1. Zr2Te3 (C2/m), interstitial Te diffusion, path: the easiest: ML-r²SCAN+rVV10 on a learned potential's paths migration energy 0.4 eV
2. InGaAs2 (P-4m2), interstitial Ga diffusion, ion charge: 3, path: the easiest: ML-r²SCAN+rVV10 on a learned potential's paths migration energy 1.0 eV
3. AlS (Pnnm), V_S migration, ion charge: -2, path: the easiest: ML-r²SCAN on a learned potential's paths migration energy 1.2 eV
4. Hf2Zr2Al3Re10Ge3 (P-1), V_Al migration, path: the easiest: ML-r²SCAN on a learned potential's paths migration energy 1.9 eV
5. Sn2Te3 (Pnma), V_Te migration, ion charge: -2, path: the easiest: ML-HSE06 on a learned potential's paths migration energy 0.6 eV
6. Ta2O5 (P21/m), O migration by the vacancy mechanism, charge: -2, path: the easiest: ML-r²SCAN+rVV10 on a learned potential's paths migration energy 1.1 eV
7. Sr3Dy(CN2)2F5 (Cm), interstitial Sr diffusion, ion charge: 2, path: the easiest: ML-HSE06 on a learned potential's paths migration energy 0.9 eV
8. CuSiO3 (Amm2), interstitial Si diffusion, ion charge: 1, path: the easiest: ML-HSE06 on a learned potential's paths migration energy 1.7 eV
9. MgCd3O4 (Cmmm), Cd migration by the vacancy mechanism, charge: 2, path: the easiest: ML-HSE06 on a learned potential's paths migration energy 0.9 eV
10. HfHg2P4O13 (P2_1), V_O migration, ion charge: -2, path: the easiest: ML-HSE06 on a learned potential's paths migration energy 0.8 eV
11. CuYO2 (R-3m), Cu migration by the interstitial mechanism, charge: 1, path: the easiest: ML-r²SCAN on a learned potential's paths migration energy 0.4 eV
12. InPb3AuSeI8 (P21/c), I migration by the vacancy mechanism, charge: -1, path: the easiest: ML-r²SCAN+rVV10 on a learned potential's paths migration energy 0.7 eV